Estimated by a model fitted to DFT

- Ca3WO6(10-1)/Nd2O2Se(01-11) interface: ML-predicted r²SCAN+rVV10 W_sep 1.42 J/m²